Estimated by a model fitted to DFT

- bcc W (100)/trigonal SrMg2As2 (0001) interface: ML-predicted r2SCAN+rVV10 (remark: this method failed a lab check: work of separation) W_sep 2.4 J m-2
- I4/mcm Mo2B(001) on I4/mmm WSi2(110): ML-predicted r2SCAN+rVV10 W_sep 4.9 J m-2
- monoclinic NbSb2 (10-1)/hexagonal Mg (0001) interface: ML-predicted r2SCAN+rVV10 W_sep 1.1 J m-2
- Al(111) on Bi2O3(010) (bismite structure): ML-predicted r2SCAN+rVV10 (remark: this method failed a lab check: a work of adhesion's change between two substrates) W_sep 1 J m-2
- P63/mmc Hf(0001) on P42/mnm MnF2(101): ML-predicted r2SCAN+rVV10 (remark: this method failed a lab check: work of separation) W_sep 2.9 J m-2
- tetragonal CuAl2 (101)/monoclinic ZrTe3 (001) interface: ML-predicted r2SCAN+rVV10 W_sep 0.9 J m-2
- tetragonal Co2B (211)/tetragonal CuAlS2 (110) interface: ML-predicted r2SCAN+rVV10 (remark: this method failed a lab check: work of separation) W_sep 1.7 J m-2
- NaTl-type LiGa (100)/orthorhombic Hf3AlN (010) interface: ML-predicted r2SCAN+rVV10 W_sep 2.7 J m-2